Task: estimate the ML-r2SCAN+rVV10 with HSE06 band edges result for TiN(001) bonded to baddeleyite-structured HfO$_{2}$(001).
Answer: Schottky barrier to the conduction band 1.23 eV

Q: What does ML-DFT (r2SCAN) give for Sr$_{3}$Ca$_{2}$AgSn$_{8}$Rh$_{3}$ [P4/mmm, tetragonal]?
A: The compression modulus is 60 GPa.